Surrogate-model predictions

A pair made of the cobalt interstitial and carbon-site oxygen in 3C-SiC was studied in estimated HSE06, where its E_bind (positive if bound) for O_C^× + Co_i^• -> (O_C–Co_i)^• equals 1.2 eV.
Within surrogate HSE06, P on O's site next to interstitial Ni in monoclinic HfO2 (P21/c) (remark: shallow levels aren't counted) is found to have a charge-state transition level (7+/5+) referenced to the VBM of 1.37 eV.
Within ML-predicted HSE06, a pair made of aluminum-site gallium and nitrogen-site arsenic in AlN (remark: shallow levels aren't counted) is found to have a charge-state transition level (+/0) referenced to the VBM of 1.3 eV.
A pair made of the carbon interstitial and a vacancy on the oxygen sublattice in ZnO was studied in ML-HSE06, where its E_bind (positive if bound) for neutral pair from neutral constituents equals 1.08 eV.
Within ML-predicted HSE06, a pair made of a native oxygen interstitial and oxygen-site sulfur in beta-Ga2O3 is found to have an E_bind (positive if bound) for S_O^× + O_i′′ -> (S_O–O_i)′′ of 0.48 eV.
Within ML-estimated HSE06, a pair made of the fluorine interstitial and boron-site silicon in h-BN is found to have an E_bind (positive if bound) for Fermi energy at mid-gap of 2.04 eV.
Nb on Zn's site next to interstitial Fe in zinc-blende ZnSe (F-43m) was studied in estimated HSE06 (remark: shallow levels aren't counted), where its charge-state transition level (0/-) referenced to the VBM equals 2.33 eV.
Within estimated HSE06, a pair made of scandium-site tungsten and oxygen-site carbon in cubic Sc2O3 (Ia-3) is found to have an E_bind (positive if bound) for neutral pair from neutral constituents of 3.98 eV.
Within surrogate HSE06, a pair made of the cobalt interstitial and zirconium-site carbon in m-ZrO2 (remark: shallow levels aren't counted) is found to have a charge-state transition level (3-/4-) referenced to the VBM of 4.87 eV.
Within estimated HSE06, a pair made of an indium substitutional and a silver substitutional in Si is found to have an E_bind (positive if bound) for Ag_Si^× + In_Si′ -> (Ag_Si–In_Si)′ of 0.87 eV.
A pair made of gallium-site manganese and zinc-site magnesium in monoclinic InGaZnO4 (P2/m) (ordered arrangement of the alloy atoms) was studied in ML-HSE06 (remark: shallow levels aren't counted), where its charge-state transition level (2+/+) referenced to the VBM equals 0.37 eV.
Within surrogate r²SCAN, migration of the Te_O–V_O pair in trigonal La2O3 (P-3m1) (hexagonal, net charge 0) is found to have a migration barrier of 3.04 eV.
A pair made of the manganese interstitial and a boron substitutional in cubic C (Fd-3m) was studied in surrogate HSE06, where its E_bind (positive if bound) for B_C′ + Mn_i^• -> (B_C–Mn_i)^× equals 1.59 eV.
Within surrogate HSE06, a pair made of a native oxygen interstitial and oxygen-site chlorine in α-Al2O3 (remark: shallow levels aren't counted) is found to have a charge-state transition level (2+/+) referenced to the VBM of 0.76 eV.
A pair made of gallium-site rhenium and arsenic on the gallium site in GaAs was studied in surrogate HSE06, where its E_bind (positive if bound) for neutral pair from neutral constituents equals 0.34 eV.
Within ML-estimated r²SCAN, interstitial phosphorus (P_i) diffusion in CdTe (net charge 0) is found to have a migration barrier of 0.51 eV.